Machine-learning estimates, not calculations

Compound & Method & Work of separation [J/m²] \\
\hline
trigonal TiSe$_2$ (0001) on an orthorhombic Ir$_2$Si (001) substrate & ML-estimated r²SCAN+rVV10 & 1.03 \\